Rough figures, taken from calculations and perturbed at random

Crystal, Space group, Case, Functional, Remark, Result
Si-I, -, Al_{Si}–Sn_{Si} complex, approximate hybrid DFT (HSE06), -, "binding energy (Al_{Si} (q = -1) + Sn_{Si} (q = 0) ⇌ (Al_{Si}-Sn_{Si}) (q = -1), positive = bound) -0.19 eV"
α-GaN, -, As_{N}–Zn_{Ga} complex, approximate hybrid DFT (HSE06), As_N–Zn_Ga can rearrange into a lower defect, "binding energy (As_{N} (q = +1) + Zn_{Ga} (q = 0) ⇌ (As_{N}-Zn_{Ga}) (q = +1), positive = bound) 1.67 eV"
monoclinic HfO2, P21/c, Y on Hf's site next to a vacancy of O, approximate hybrid DFT (HSE06), -, "binding energy (neutral defects, positive = bound) 3.98 eV"
zincblende GaAs, F-43m, Se_{As}–Va_{As} complex, approximate hybrid DFT (HSE06), the host may rearrange around Se_As–v_As(0); Se_As–v_As can rearrange into a lower defect; v_As can rearrange into a lower defect, "binding energy (Se_{As} (q = +1) + Va_{As} (q = -1) ⇌ (Se_{As}-Va_{As}) (q = 0), positive = bound) 1.08 eV"